Surrogate-model predictions

o-hafnium oxide (space group Pca21), zirconium replacing hafnium complexed with vanadium at an interstitial site / ML-predicted HSE06 hybrid DFT (remark: shallow levels aren't counted) / ε(+1/0) − Ev 4.18 eV
hafnium silicate (HfSiO4) (space group I41/amd), (B_Si + W_Si) complex / surrogate HSE06 hybrid DFT (remark: shallow levels aren't counted) / ε(-2/-3) − Ev 6.68 eV
zinc-blende GaSb (space group F-43m), Mo on Ga's site next to interstitial Be / estimated HSE06 hybrid DFT (remark: shallow levels aren't counted) / ε(+1/0) − Ev 0.48 eV
4H-silicon carbide, (F_C + In_Si) complex / surrogate HSE06 hybrid DFT (remark: shallow levels aren't counted) / ε(0/-1) − Ev 3.13 eV
diamond cubic silicon, substitutional silver impurity complexed with vanadium at an interstitial site / ML-HSE06 hybrid DFT (remark: shallow levels aren't counted) / ε(+2/+1) − Ev 0.13 eV
hexagonal lanthanum oxide, (As_La + Ca_La) complex / ML-predicted HSE06 hybrid DFT (remark: shallow levels aren't counted) / ε(-1/-3) − Ev 3.9 eV
cuprite (cuprous oxide), (Sc_Cu + Cr_i) complex / ML-HSE06 hybrid DFT (remark: shallow levels aren't counted) / ε(+3/+2) − Ev 0.13 eV
baddeleyite (zirconia), (Ba_Zr + P_O) complex / ML-estimated HSE06 hybrid DFT (remark: shallow levels aren't counted) / ε(+3/+1) − Ev 2.76 eV
zircon (ZrSiO4), (Al_Zr + K_i) complex / ML-predicted HSE06 hybrid DFT (remark: shallow levels aren't counted) / ε(0/-2) − Ev 6.26 eV
wurtzite zinc oxide, (Cl_O + Si_O) complex / surrogate HSE06 hybrid DFT (remark: shallow levels aren't counted) / ε(+5/+3) − Ev 0.07 eV
IGZO (InGaZnO4) (space group P2/m), tin replacing zinc complexed with vanadium at an interstitial site, ordered alloy / estimated HSE06 hybrid DFT (remark: shallow levels aren't counted) / ε(+1/0) − Ev 2.93 eV
anatase (titanium dioxide), (Li_Ti + V_Ti) complex / ML-predicted HSE06 hybrid DFT (remark: shallow levels aren't counted) / ε(-1/-3) − Ev 1.72 eV